Estimated by a model fitted to DFT

When boron hopping between interstitial positions in ZnO (zinc oxide) [P6₃mc] (wurtzite, 1- charge state) is calculated with ML-estimated HSE06, the migration barrier is 1.44 eV. We ran ML-predicted HSE06 on chromium hopping between interstitial positions in BN (boron nitride) [F4̄3m] (zinc-blende, 2+ charge state) and found that its migration barrier is 2.58 eV.